Calculated results with some random noise added

hexagonal gallium nitride, Mn–In defect pair (Mn_Ga–In_Ga) | approximate HSE06 | binding energy (neutral defects, positive = bound) 0.08 eV